Estimates from a network trained on simulations for possibly hypothetical materials (not first-principles results)

tetragonal Zn2PtHf3 in I-4m2 by ML-r²SCAN -> √⟨v_F²⟩ 2.76 ×10⁵ m/s
tetragonal Sn4Zn3AuLa2 in P-4m2 by ML-r²SCAN -> √⟨v_F²⟩ 7.47 ×10⁵ m/s
monoclinic Fe5Mn4 in C2/m by ML-r²SCAN -> √⟨v_F²⟩ 2.34 ×10⁵ m/s
orthorhombic NiGePt2Rh3W in Cmcm by ML-r²SCAN -> √⟨v_F²⟩ 2.75 ×10⁵ m/s
Li2Ca3Co2As2Pt3 in P-62m by ML-r²SCAN -> √⟨v_F²⟩ 3.42 ×10⁵ m/s
CaPdP2 in P-3m1 by ML-r²SCAN -> √⟨v_F²⟩ 6.35 ×10⁵ m/s
Mg3HfAl4 in I4/mmm by ML-r²SCAN -> √⟨v_F²⟩ 6.57 ×10⁵ m/s
hexagonal Y4Ga3Ge3Ir2 in P6mm by ML-r²SCAN -> √⟨v_F²⟩ 3.32 ×10⁵ m/s
Sc3Sn5Bi2 in Cmmm by ML-r²SCAN+rVV10 -> √⟨v_F²⟩ 6.50 ×10⁵ m/s
YMgSGe2 in I-4m2 by ML-r²SCAN -> √⟨v_F²⟩ 6.76 ×10⁵ m/s
TiTaRuIr in I41md by ML-r²SCAN -> √⟨v_F²⟩ 3.97 ×10⁵ m/s
tetragonal Ag5InZnTi4 in I422 by ML-r²SCAN -> √⟨v_F²⟩ 2.98 ×10⁵ m/s
LaRh2Ga2Be in P4/mmm by ML-r²SCAN -> √⟨v_F²⟩ 4.76 ×10⁵ m/s
tetragonal Pd14CrZn in P4/mmm by ML-r²SCAN -> √⟨v_F²⟩ 2.87 ×10⁵ m/s
rhombohedral Au6Zn6Ca in R-3m by ML-r²SCAN -> √⟨v_F²⟩ 8.2 ×10⁵ m/s
monoclinic Au3LaCa2 in P21/m by ML-r²SCAN -> √⟨v_F²⟩ 3.69 ×10⁵ m/s